Approximate values: calculated results with some random noise added.

The p-type Schottky barrier height for cubic YIr2 (111)/InSe (0001) (P63/mmc) (remark: this method failed a lab check: a barrier's change between two metals on one substrate), according to approximate r2SCAN+rVV10 with HSE06 band edges, is 0.8 eV.
The value we adopt for the approximate r2SCAN+rVV10 with HSE06 band edges p-type Schottky barrier height of monoclinic Nb2Se3 (10-1)/tetragonal BaTiO3 (110) (remark: this method failed a lab check: a barrier's change between two metals on one substrate) is about 2.7 eV.
The approximate r2SCAN with HSE06 band edges result for the p-type Schottky barrier height of a NiSi2 contact on ZnS (001) (remark: this method failed a lab check: a barrier's change between two contacts on one III–V crystal; this method failed a lab check: a barrier's change between two nitrides or other such compounds on Si or Ge) is about 2.0 eV.
Within approximate r2SCAN with HSE06 band edges, the p-type Schottky barrier height for ScCu2Ga on BP(001) (remark: this method failed its lab check) comes to 1.28 eV.
Checked the approximate r2SCAN with HSE06 band edges p-type Schottky barrier height for a Ru contact on InGaP2 (001) (remark: this method failed a lab check: a barrier's change between two contacts on one III–V crystal; this method failed a lab check: a barrier's change between two nitrides or other such compounds on Si or Ge) and got 1.03 eV.
Within the approximate r2SCAN with HSE06 band edges approximation, the p-type Schottky barrier height for In on AlGaN2(0001) (remark: this method failed its lab check) takes the value about 2.17 eV.
For P21/m Nb2Se3(10-1) on Pnnm RuP2(010) (remark: this method failed a lab check: a barrier's change between two metals on one substrate), approximate r2SCAN+rVV10 with HSE06 band edges gives the p-type Schottky barrier height as about 0.83 eV.
What does approximate r2SCAN with HSE06 band edges give for the p-type Schottky barrier height of a Na contact on ZnO (000-1) (remark: this method failed its lab check)? 2.96 eV.
Applied to orthorhombic NiSi (001)/ferroelectric orthorhombic HfO2 (100) (remark: this method failed a lab check: a barrier's change between two metals on one substrate), approximate r2SCAN+rVV10 with HSE06 band edges gives the p-type Schottky barrier height as about 4.1 eV.
Going by approximate r2SCAN+rVV10 with HSE06 band edges, the p-type Schottky barrier height for fcc Cu (111)/hexagonal Si3N4 (0001) (remark: this method failed a lab check: a barrier's change between two metals on one substrate) should be 1.5 eV.
